Task: estimate the ML-DFT (r2SCAN) result for the Ba-Ca-Mg compound BaCaMg$_{17}$ (R3m, rhombohedral).
Answer: smallest intraband plasma frequency 3.41 eV

Task: estimate the ML-DFT (r2SCAN) result for copper germanide (CuGe) (P6$_3$/mmc, hexagonal).
Answer: smallest intraband plasma frequency 8.18 eV

Task: estimate the ML-DFT (r2SCAN) result for the Sr-Pd-Cu compound Sr$_2$Pd$_5$Cu$_4$ (Fmmm, orthorhombic).
Answer: smallest intraband plasma frequency 3.38 eV

Task: estimate the ML-DFT (r2SCAN) result for SmYZr$_6$Ta$_2$Pt$_6$ (P4/mmm, tetragonal).
Answer: smallest intraband plasma frequency 2.21 eV

Q: What does ML-DFT (r2SCAN) give for B5Au2 (I4/mmm)?
A: The smallest intraband plasma frequency is 3.08 eV.

Q: What does ML-DFT (r2SCAN) give for yttrium iron phosphide (YFeP) (I4/mmm, tetragonal)?
A: The smallest intraband plasma frequency is 1.92 eV.

Q: What does ML-DFT (r2SCAN) give for Zr$_4$Cr$_3$CN$_4$ (Pmm2, orthorhombic)?
A: The smallest intraband plasma frequency is 1.10 eV.

Q: What does ML-DFT (r2SCAN) give for Ho2InC (P63/mmc)?
A: The smallest intraband plasma frequency is 0.86 eV.

Q: What does ML-DFT (r2SCAN) give for the Sc-Co-Zn compound Sc$_3$Co$_2$Zn (Cmmm, orthorhombic)?
A: The smallest intraband plasma frequency is 3.54 eV.

Task: estimate the ML-DFT (r2SCAN) result for the Nb-Cr-Rh compound Nb$_6$CrRh$_5$ (Cmmm, orthorhombic).
Answer: smallest intraband plasma frequency 4.42 eV

Q: What does ML-DFT (r2SCAN) give for LaTaTi$_4$GaSiPd$_4$ (P4/mmm, tetragonal)?
A: The smallest intraband plasma frequency is 1.31 eV.

Task: estimate the ML-DFT (r2SCAN) result for the Sc-Zn-Ga compound Sc$_4$Zn$_5$Ga$_2$ (P2/m, monoclinic).
Answer: smallest intraband plasma frequency 3.17 eV

Q: What does ML-DFT (r2SCAN) give for strontium platinum gallium phosphide (Sr$_2$Pt$_3$GaP$_2$) (Immm, orthorhombic)?
A: The smallest intraband plasma frequency is 2.19 eV.

Q: What does ML-DFT (r2SCAN) give for the Zr-Zn-Ir-Au compound Zr$_2$Zn$_3$Ir$_8$Au$_3$ (R$\bar{3}$m, rhombohedral)?
A: The smallest intraband plasma frequency is 3.17 eV.

Task: estimate the ML-DFT (r2SCAN) result for silver bismuth indium sulfide (Ag$_3$Bi$_3$InS$_8$) (R$\bar{3}$m, rhombohedral).
Answer: smallest intraband plasma frequency 2.20 eV

Task: estimate the ML-DFT (r2SCAN) result for the Dy-Mn-Al-Ir compound Dy$_4$Mn$_3$Al$_7$Ir (P2/m, monoclinic).
Answer: smallest intraband plasma frequency 1.59 eV

Task: estimate the ML-DFT (r2SCAN) result for the Mg-Cu-Zn compound Mg$_2$Cu$_5$Zn (P2$_1$/m, monoclinic).
Answer: smallest intraband plasma frequency 6.94 eV

Q: What does ML-DFT (r2SCAN) give for the Sr-Ga-Al compound SrGaAl$_3$ (I4mm, tetragonal)?
A: The smallest intraband plasma frequency is 2.59 eV.

Task: estimate the ML-DFT (r2SCAN) result for titanium vanadium antimonide (TiV$_2$Sb) (Ama2, orthorhombic).
Answer: smallest intraband plasma frequency 1.92 eV

Task: estimate the ML-DFT (r2SCAN) result for CAg$_6$Ga$_2$ (C2/m, monoclinic).
Answer: smallest intraband plasma frequency 4.76 eV

Task: estimate the ML-DFT (r2SCAN) result for magnesium nickel germanide (Mg$_3$Ni$_4$Ge$_4$) (Immm, orthorhombic).
Answer: smallest intraband plasma frequency 3.75 eV

Task: estimate the ML-DFT (r2SCAN) result for yttrium indium cobalt germanide (YIn$_2$Co$_4$Ge$_7$) (I4/mmm, tetragonal).
Answer: smallest intraband plasma frequency 2.12 eV

Q: What does ML-DFT (r2SCAN) give for La$_2$Ge$_4$ZnSn$_3$ (P$\bar{4}$m2, tetragonal)?
A: The smallest intraband plasma frequency is 2.41 eV.

Q: What does ML-DFT (r2SCAN) give for the La-Ni-Cu compound La$_2$Ni$_5$Cu$_{12}$ (R$\bar{3}$m, rhombohedral)?
A: The smallest intraband plasma frequency is 2.95 eV.

Task: estimate the ML-DFT (r2SCAN) result for scandium ruthenium gallium silicide (ScRu$_2$Ga$_2$Si) (P4/mmm, tetragonal).
Answer: smallest intraband plasma frequency 4.01 eV

Task: estimate the ML-DFT (r2SCAN) result for Hf$_2$Sc$_2$Ir$_2$ZnAl (P$\bar{4}$m2, tetragonal).
Answer: smallest intraband plasma frequency 3.49 eV

Task: estimate the ML-DFT (r2SCAN) result for As$_5$Pd$_2$Ru$_5$Pt$_3$ (P$\bar{6}$2m, hexagonal).
Answer: smallest intraband plasma frequency 2.39 eV

Q: What does ML-DFT (r2SCAN) give for CaPd2Al2 (I4/mmm)?
A: The smallest intraband plasma frequency is 5.00 eV.

Task: estimate the ML-DFT (r2SCAN) result for barium platinum arsenide (Ba$_2$Pt$_8$As) (Amm2, orthorhombic).
Answer: smallest intraband plasma frequency 2.29 eV

Task: estimate the ML-DFT (r2SCAN) result for Zr4NiIn3 (Pmm2).
Answer: smallest intraband plasma frequency 1.87 eV

Q: What does ML-DFT (r2SCAN) give for strontium ruthenium rhodium nitride (Sr$_2$RuRhN) (Imm2, orthorhombic)?
A: The smallest intraband plasma frequency is 1.91 eV.

Q: What does ML-DFT (r2SCAN) give for titanium iron boride (Ti$_2$FeB$_2$) (P4/mbm, tetragonal)?
A: The smallest intraband plasma frequency is 2.30 eV.